README: all listed values are machine-learned estimates of what the stated method would give and should not be cited as calculations or measurements. Some random noise has been added.

In the ML-predicted DFT (r2SCAN) description of a layer of Ru(0001) on a substrate of PdCoO2(01-12) with chlorine at 1/4 monolayer coverage sandwiched between them (remark: not checked against measurements), the interfacial work of separation is 0.21 J m⁻².
With ML-predicted r²SCAN+rVV10, the relaxed work of separation for Pt(111) in contact with PdCoO2(01-12) across an interface containing an amount of oxygen equivalent to 0.40 ML (remark: this method has passed no lab check, and failed one on pairs that react) is about 1.6 J m⁻².
For the Al(001)/C49-type TiSi2(001) junction incorporating chlorine at a dose of 4.2e14 cm^-2 (remark: not checked against measurements), the ML-predicted DFT (r2SCAN) relaxed separation energy per unit area is 0.59 J m⁻².
ML-predicted r²SCAN+rVV10 | a film of Ag(111) on YB6(111) with 1/2 ML of sulfur at the interface (remark: this method has passed no lab check, and failed one on pairs that react) | relaxed film-substrate work of separation | about 0.68 J m⁻²
The ML-predicted r²SCAN+rVV10 result for the relaxed work of separation (impurity left on the energetically preferred surface) of the Pb(001)/Mo2C(101) interface after the addition of nitrogen at 1/3 monolayer coverage (remark: this method has passed no lab check, and failed one on pairs that react) is about 1.2 J m⁻².
Note that the ML-predicted DFT (r2SCAN) relaxed separation work for the interface between CuZn(110) and rock salt-type TaN(001) containing nitrogen at a dose of 5.2e14 cm^-2 (remark: not checked against measurements) is 1.24 J m⁻².
Q: What is the ML-predicted r²SCAN+rVV10 relaxed work of separation (impurity left on the energetically preferred surface) for the TiAl(101)/Hf-terminated SrHfO3(101) interface with sulfur at 0.85 monolayer coverage (remark: this method failed a lab check: a work of adhesion's change between two substrates)? A: about 0.8 J m⁻².
Based on ML-predicted DFT (r2SCAN), the relaxed interfacial work of separation for Au(111) in contact with BeO(11-20) across an interface containing 3.9e14 sulfur atoms per square centimetre (remark: not checked against measurements) is estimated at 0.1 J m⁻².
The ML-predicted DFT (r2SCAN) functional places the relaxed separation energy per unit area for the TiN(001)/TaN-terminated Ta2N(11-21) junction incorporating 6.9e14 oxygen atoms per square centimetre (remark: not checked against measurements) at about 0.84 J m⁻².
For the relaxed work of adhesion of the interface between Mo(110) and NaCl(110) containing 9.1 atoms/nm² of carbon (remark: not checked against measurements), ML-predicted DFT (r2SCAN) yields about 0.4 J m⁻².
Here the work of adhesion (energy per area to part the interface into relaxed surfaces, leaving the impurity where the energy is lower) for the Os(0001)/Nb2O5(111) stack with 4.0e14 atoms/cm² of hydrogen between the layers (remark: not checked against measurements) is given by ML-predicted DFT (r2SCAN) as 0.97 J m⁻².
In this work, the relaxed work of separation (impurity left on the energetically preferred surface) for the Al(111)/Zr-terminated ZrB2(0001) interface with an amount of hydrogen equivalent to 0.78 ML (remark: this method has passed no lab check, and failed one on pairs that react) at the ML-predicted r²SCAN+rVV10 level is about 1.5 J m⁻².
For the work of separation (relaxed separated slabs minus the joined interface, per unit area, with the impurity on its preferred side) for Al(111)/HfC(110) with sulfur at 1/4 monolayer coverage between film and substrate (remark: this method has passed no lab check, and failed one on pairs that react), the ML-predicted r²SCAN+rVV10 value is 2.8 J m⁻².
The ML-predicted DFT (r2SCAN) prediction for the interfacial work of separation (both surfaces relaxed, impurity retained by the one that binds it more strongly) of Pt(001) in contact with Hf-terminated SrHfO3(010) across an interface containing a sheet density of 3.0e14 chromium atoms per cm² (remark: not checked against measurements) is 1.85 J m⁻².
Going by ML-predicted r²SCAN+rVV10, the relaxed separation work for a film of Cr(110) on MgO(001) with oxygen impurities at 8.8e14 cm⁻² at the interface (remark: this method failed a lab check: a work of adhesion's change between two substrates) should be 0.8 J m⁻².
Based on ML-predicted r²SCAN+rVV10, the film-substrate work of separation (including relaxation, with the impurity remaining on the surface where it is more stable) for the K(110)/Ta2C(01-11) interface with an amount of oxygen equivalent to 2.33 ML (remark: this method has passed no lab check, and failed one on pairs that react) is estimated at about 1.68 J m⁻².
